Learned estimates of DFT results for materials that may not exist (not first-principles results):

| Crystal | Space group | Functional | Static relative permittivity |
|---|---|---|---|
| CoRe₂O₈ | C2/m, #12 | ML-r2SCAN+U+rVV10 and HSE06 | 5.59 |
| C20H15ClN2O | P-1 | ML-r2SCANh | 3.97 |
| BaMgSn₂Se₆ | I4/mcm, #140 | ML-r2SCAN and r2SCAN+rVV10 | 10.9 |
| Mg₄Al₃B₃TeO₁₂ | I-43m, #217 | ML-r²SCAN | 6.7 |